{"compound": "tetragonal CaSnOS2", "space_group": "P4/mmm, #123", "method": "ML-r2SCAN shifted to the HSE06 gap", "direct absorption coefficient at 589 nm [per μm]": 5.6}
{"compound": "orthorhombic CaGdNaSe2S", "space_group": "Cmcm, #63", "method": "ML-r2SCAN shifted to the HSE06 gap", "direct absorption coefficient at 589 nm [per μm]": 0.0}